HfZrSc12S16 in P-3; ML-r²SCAN; −Re(ε)/Im(ε) at a wavelength of 633 nm 0.75
La$_{2}$Al$_{3}$FeNi$_{3}$Sn$_{4}$ in Cm; ML-r²SCAN; −Re(ε)/Im(ε) at a wavelength of 633 nm 0.01
Nb$_{3}$Cu in P6$_{3}$/mmc; ML-r²SCAN; −Re(ε)/Im(ε) at a wavelength of 633 nm 0.28
Mg$_{6}$PdAu$_{5}$ in Immm; ML-r²SCAN; −Re(ε)/Im(ε) at a wavelength of 633 nm 1.82
Mg$_{8}$Pd$_{2}$Ti$_{3}$ in Pbcn; ML-r²SCAN; −Re(ε)/Im(ε) at a wavelength of 633 nm 0.38
AgSn3As in C2/m; ML-r²SCAN+rVV10; −Re(ε)/Im(ε) at a wavelength of 633 nm 0.04
PdGaAl$_{2}$ in P2$_{1}$/m; ML-r²SCAN; −Re(ε)/Im(ε) at a wavelength of 633 nm 0.24
YGa2Pt3 in C2/m; ML-r²SCAN; −Re(ε)/Im(ε) at a wavelength of 633 nm 0.20
Hf$_{3}$Ti$_{2}$Pt$_{10}$I$_{5}$ in C2/m; ML-r²SCAN; −Re(ε)/Im(ε) at a wavelength of 633 nm 0.00
Pu$_{2}$In$_{7}$N in P$\bar{6}$m2; ML-r²SCAN; −Re(ε)/Im(ε) at a wavelength of 633 nm 0.46
ZrIrSi in P6$_{3}$/mmc; ML-r²SCAN; −Re(ε)/Im(ε) at a wavelength of 633 nm 0.04
Co$_{6}$Ni$_{2}$In in Immm; ML-r²SCAN; −Re(ε)/Im(ε) at a wavelength of 633 nm 0.48
CuAuGa in Fmmm; ML-r²SCAN; −Re(ε)/Im(ε) at a wavelength of 633 nm 1.02
Ca6GaMo in I4/mmm; ML-r²SCAN; −Re(ε)/Im(ε) at a wavelength of 633 nm 1.01
Au2Zn8In in C2/m; ML-r²SCAN; −Re(ε)/Im(ε) at a wavelength of 633 nm 1.35
SrNiZnGa$_{2}$ in I$\bar{4}$m2; ML-r²SCAN; −Re(ε)/Im(ε) at a wavelength of 633 nm 0.25
Sr$_{3}$Zn$_{4}$Ge$_{4}$ in I4/m; ML-r²SCAN; −Re(ε)/Im(ε) at a wavelength of 633 nm 0.00
Cr$_{3}$GeCN in P$\bar{3}$m1; ML-r²SCAN; −Re(ε)/Im(ε) at a wavelength of 633 nm 0.09
Zr$_{3}$PtMg in Cmcm; ML-r²SCAN; −Re(ε)/Im(ε) at a wavelength of 633 nm 0.16
Sr$_{2}$FeSn in P4/mmm; ML-r²SCAN; −Re(ε)/Im(ε) at a wavelength of 633 nm 0.25
DyAg5Al7 in Imm2; ML-r²SCAN; −Re(ε)/Im(ε) at a wavelength of 633 nm 0.06
Al$_{2}$RuRh in P4/mmm; ML-r²SCAN; −Re(ε)/Im(ε) at a wavelength of 633 nm 0.00
MgCuAl in Amm2; ML-r²SCAN; −Re(ε)/Im(ε) at a wavelength of 633 nm 0.77
ScZn2Al in P4/mmm; ML-r²SCAN; −Re(ε)/Im(ε) at a wavelength of 633 nm 0.17
Hf$_{4}$I in Pm$\bar{3}$m; ML-r²SCAN; −Re(ε)/Im(ε) at a wavelength of 633 nm 0.08
Mg3Pt12Ga in P4/mmm; ML-r²SCAN; −Re(ε)/Im(ε) at a wavelength of 633 nm 0.11
In$_{3}$YMg$_{4}$ in C222; ML-r²SCAN; −Re(ε)/Im(ε) at a wavelength of 633 nm 0.42
Zr$_{3}$Mn$_{3}$Re$_{5}$OsRh in Pmmn; ML-r²SCAN; −Re(ε)/Im(ε) at a wavelength of 633 nm 0.03
PdAg3Zn in C2/m; ML-r²SCAN; −Re(ε)/Im(ε) at a wavelength of 633 nm 2.26
Be5Ga4Bi in P4/mmm; ML-r²SCAN; −Re(ε)/Im(ε) at a wavelength of 633 nm 0.90
CoPt$_{3}$Ge$_{4}$ in Pm; ML-r²SCAN; −Re(ε)/Im(ε) at a wavelength of 633 nm 0.00
La2Pt5Si2 in P4/mmm; ML-r²SCAN; −Re(ε)/Im(ε) at a wavelength of 633 nm 0.13